About these data: all values are estimated by a machine-learned model of the named method and are neither calculated nor measured. Some random noise has been added.

For reference, the estimated r²SCAN segregation energy (dopant energy at the best interface site minus that inside the semiconductor) for an extra chlorine atom between lattice sites in the interfacial region of Cr/SiGe(001) (remark: an idealized interface) is -2.4 eV.
Within estimated HSE, the binding energy (positive if they attract) (between neutral defects) for B on Ga's site next to C on P's site in zinc-blende GaP (F-43m) comes to -0.3 eV.
In estimated r²SCAN, the relaxed work of separation (cost per unit area of detaching the film, with the impurity on the more favourable face) associated with Cu(111) on Sr$_2$TiO$_4$(001) with 4.0 atoms/nm² of carbon trapped beneath the film (remark: not checked against measurements) is about 1.0 J/m^2.
At the estimated HSE level, the binding energy Eb (> 0 is attractive) for neutral defects for an O-site vacancy paired with a Te-on-O substitution in rutile germanium dioxide (P4_2/mnm, tetragonal) is 1.03 eV.
For Hf on Si's site next to Re on Ge's site in zinc-blende SiGe (F-43m, an ordered alloy), the estimated HSE association energy for neutral pair from neutral constituents (energy cost of separating the pair) is about 1.3 eV.
For the binding energy (positive if they attract) (between neutral defects) for fluorine at an interstitial site complexed with substitutional lanthanum in diamond-cubic germanium (Fd$\bar{3}$m), the estimated HSE value is about 1.8 eV.
In this work, the interface segregation energy (referenced to the dopant inside the semiconductor, negative if the best interface site attracts it) for interstitial vanadium at the interface between Zr$_5$Ge$_3$ and Si(111) (remark: an idealized interface) at the estimated r²SCAN level is about -3.1 eV.
For the binding energy E_b for neutral defects (energy released on pairing) for an interstitial W atom next to an interstitial N atom (W_i–N_i) in zinc-blende ZnS, the estimated HSE value is 4.68 eV.
The table lists the estimated r²SCAN work of adhesion (energy per area to part the interface into relaxed surfaces, leaving the impurity where the energy is lower) for a layer of Nb(110) on a substrate of NbO(110) with silicon at a coverage of 3/4 ML sandwiched between them (remark: not checked against measurements) as 3.19 J/m^2.
System: In(101)/TiN(110) with carbon at a dose of 9.9e14 cm^-2 between film and substrate (remark: this method has passed no lab check, and failed one on pairs that react); functional: estimated r²SCAN+rVV10; relaxed work of separation (cost per unit area of detaching the film, with the impurity on the more favourable face): 1.4 J/m^2.
Checked the estimated HSE trap binding energy (last interstitial only, all species neutral, positive if trapped) for a single molybdenum interstitial attached to the vacancy-dopant cluster Si3V in diamond-cubic germanium (Fd-3m, No. 227) and got 3.91 eV.
The short answer is that the estimated HSE E_b for neutral pair from neutral constituents (isolated defects minus complex) for interstitial tantalum next to interstitial zirconium (Ta_i–Zr_i) in zinc-blende Si0.5Ge0.5 (F-43m, ordered alloy) is about 1.4 eV.
